# Surrogate-model predictions for materials that may not exist

ML-DFT-r2SCAN run on Mo solute in Ru at 600 K finished: free energy of segregation to grain boundaries = -0.15 eV
ML-DFT-r2SCAN run on H solute in Pd at 650 K finished: free energy of segregation to grain boundaries = -0.12 eV
ML-DFT-r2SCAN run on Au solute in Cu at 400 K finished: free energy of segregation to grain boundaries = -0.34 eV
ML-DFT-r2SCAN run on Mn in Ni at 900 K finished: free energy of segregation to grain boundaries = -0.21 eV
ML-DFT-r2SCAN run on Mo solute in Rh at 700 K finished: free energy of segregation to grain boundaries = -0.16 eV
ML-DFT-r2SCAN run on Re in Al at 400 K finished: free energy of segregation to grain boundaries = -0.31 eV
ML-DFT-r2SCAN run on Mg in hcp Co at 450 K finished: free energy of segregation to grain boundaries = -0.48 eV
ML-DFT-r2SCAN run on O solute in W at 500 K finished: free energy of segregation to grain boundaries = -3.16 eV